Surrogate-model predictions

At the estimated HSE06 level, Hf on Cu's site next to Si on Cu's site in Cu2O (Pn-3m) shows a binding energy of the complex (> 0 is attractive) for Hf_Cu⁰ + Si_Cu⁰ → (Hf_Cu–Si_Cu)⁰ of 0.9 eV.

At the estimated HSE06 level, Ga on Al's site next to Sn on Al's site in alpha-Al2O3 (R-3c) (remark: shallow levels aren't counted) shows a (+1/−1) CTL below the CBM of 2.34 eV.

According to estimated HSE06, an interstitial Cu atom adjacent to an interstitial Li atom in c-Si (remark: shallow levels aren't counted) has a (+2/+1) CTL above the VBM of 0.6 eV.

At the ML-HSE06 level, C replacing Y adjacent to an interstitial Mn atom in bixbyite Y2O3 shows a binding energy of the complex (> 0 is attractive) for neutral defects of 2.84 eV.

According to estimated HSE06, C on As's site next to Li on Ga's site in zinc-blende GaAs (F-43m) has a binding energy of the complex (> 0 is attractive) for C_As⁻¹ + Li_Ga⁻² → (C_As–Li_Ga)⁻³ of -0.72 eV.

At the ML-predicted r²SCAN level, Ru_i diffusion in garnet Y3Al5O12 (+1 charge state) shows a migration barrier of 0.92 eV.

According to ML-predicted HSE06, an Ag substitutional adjacent to a Be substitutional in cubic diamond (C) has a binding energy of the complex (> 0 is attractive) for Ag_C⁰ + Be_C⁻¹ → (Ag_C–Be_C)⁻¹ of 5.25 eV.

According to ML-HSE06, Be on Si's site next to interstitial Cl in Si2N2O (Cmc21) has a binding energy of the complex (> 0 is attractive) for Be_Si⁰ + Cl_i⁺¹ → (Be_Si–Cl_i)⁺¹ of 2.07 eV.

At the estimated HSE06 level, Br replacing O adjacent to a missing O atom in bixbyite In2O3 (remark: shallow levels aren't counted) shows a (+2/+1) CTL below the CBM of 0.21 eV.

According to surrogate r²SCAN, interstitial vanadium diffusion in rhombohedral LiTaO3 (+2 charge state) has a migration barrier of 2.22 eV.

According to ML-predicted HSE06, Ge replacing Si adjacent to Mg replacing Zr in ZrSiO4 (I41/amd) has a binding energy of the complex (> 0 is attractive) for Ge_Si⁰ + Mg_Zr⁻² → (Ge_Si–Mg_Zr)⁻² of 0.11 eV.

At the ML-predicted HSE06 level, As replacing Si adjacent to Zn replacing Si in zinc-blende SiGe (ordered mixed crystal) (remark: shallow levels aren't counted) shows a (0/−1) CTL above the VBM of 0.12 eV.